# Predictions of a model fitted to DFT for known or invented materials (not first-principles results)

With ML-r2SCAN, we obtain for ScP5O14 (Pnma) a mean electron mass of 8.5 electron masses.
Calculations on a (01-1) slab of aluminum vanadate (P-1) with an ML model of the study of adsorption in HSE06+D4 (starting from r²SCAN's structures) yield an adsorption energy of O by HSE06+D4 of 2.76 eV.
Calculations on the (110) surface of MnHfN2 (P4/mmm) with ML-r2SCAN yield a surface energy of 1.31 J/m².
With ML-r2SCAN, we obtain for HoBi2O4Cl (P4/mmm) a static permittivity of 24.0.
Calculations on a film of Pnma BeAl2O4 (100) on Pnma Ca3SiO (110) with ML-r²SCAN+rVV10 (remark: this method failed a lab check) yield a work of separation of 2.23 J/m².
Calculations on the (100) surface of Y5Rh2Te2 (Cmce) with ML-RPBE yield an adsorption energy of CO by RPBE of -1.07 eV.
Calculations on Bi on Nb's site in Bi3ZrNbO9 (P21) (in the growth that favours it most) with ML-r²SCAN with HSE06 band edges (remark: further charges may be stable) yield a formation energy with Fermi level in mid gap of 0.25 eV.
With ML-r²SCAN with HSE06 band edges, we obtain for the CoSn2/Ge (110) metal-semiconductor junction (remark: this method failed a lab check) an electron barrier of 0.64 eV.
With ML-r²SCAN+rVV10, we obtain for a (010) slab of LaMo2IrO9 (C2/c) an ionization potential of 5.82 eV.
With ML-r²SCAN+rVV10, we obtain for NaLi2ScCl6 (R-3) a mean electron mass of 8.4 electron masses.
Calculations on Ta4ReSi3 (I4/mcm) with ML-r2SCAN yield a plasma frequency of 2.49 eV.
Calculations on a dilute Se solute in Ta (Im-3m) with ML-r2SCAN yield a heat of solution from its element of 0.08 eV.
With ML-r2SCAN, we obtain for Sn in Cu at 450 K a free energy of segregation to grain boundaries of -0.63 eV.
Calculations on the VN (100)–ML GaTe interface with ML-r²SCAN+rVV10 yield a unrelaxed work of separation of 0.40 J/m².
Calculations on the interface between crystalline Ti3ZrC4 and a-HfO2, with 4.5 O/nm² at the interface with ML-r2SCAN (remark: a learned potential made the glass; this method failed a lab check) yield an effective work function of 3.55 eV.
Calculations on ZnSnSi2O6 (C2/c) with ML-r²SCANh yield an electronic permittivity of 3.20.
Calculations on a film of V (110) on NiGe (210) with ML-r²SCAN+rVV10 (remark: this method failed a lab check) yield a work of separation of 3.72 J/m².
With ML-r2SCAN, we obtain for TiCoNiSi (F-43m) a bulk modulus of 204 GPa.
With ML-r2SCAN, we obtain for amorphous Zr63Al17Si9B11 (at.%) (remark: a learned potential made the glass) a formation energy of -0.32 eV/atom.
With ML-r2SCAN, we obtain for a (110) slab of La2CrPd3As4 (P-4m2) a work function of 3.85 eV.
Calculations on Cs2PbHfSe4 (C2/c) with ML-G0W0 with spin-orbit coupling yield a predicted band gap of 3.06 eV.
Calculations on Na6FeS4 (P63mc) with ML-r2SCAN (remark: without LO-TO splitting) yield a top optical phonon of 315 cm⁻¹.
Calculations on amorphous C76B24 oxynitride with 18% N with ML-r²SCAN with HSE06's shift (remark: a learned potential made the glass; this method failed a lab check) yield a predicted Tauc gap of 4.35 eV.
With ML-r2SCAN, we obtain for crystalline VC on amorphous Al2O3 (remark: a learned potential made the glass; this method failed a lab check) an effective work function of 4.43 eV.